Rough figures, taken from calculations and perturbed at random.

Turning to H in an interfacial interstitial site of the Si0.5Ge0.5/Si(110) heterostructure (2D concentration of 1.19×10¹⁴ atoms per cm²) (remark: the alloy is an ordered stand-in), the approximate DFT (r2SCAN) segregation energy relative to bulk silicon amounts to about -0.04 eV.
For the E(d = 5.45 Å) − E(nearest pair) for q = +2 (lowest found) for the Bi–P complex (BiSi–PSi) in Si-I, the approximate DFT (r2SCAN) value is about 0.15 eV.
Question: For the orthorhombic Sr2PdO3(001)/rock-salt TmN(100) heterojunction (remark: 4f levels left out), what is the VBO (film − the substrate) in approximate r2SCAN+rVV10 with HSE06 band edges? Answer: -1.2 eV.
For Y on Al's site next to interstitial H in alpha-Al2O3 (R-3c), the binding energy of the complex (energy cost of separating the pair) for neutral defects at the approximate hybrid DFT (HSE06) level of theory is about 0.3 eV.
Checked the approximate DFT (r2SCAN) impurity energy on the gallium sublattice in the fifth atomic plane of GaN, referenced to the principal interfacial site for Mn_Ga or Mn_In at the In0.25Ga0.75N/GaN(0001) interface (2D concentration of 2.85×10¹⁴ atoms per cm²) (remark: a nearly equal site gives another shift) and got about 0.16 eV.
